A fitted model's guesses for known or invented materials.

## Au6Ga5Fe in C2/m
ML-r²SCAN results
longitudinal sound speed: 3.25 km/s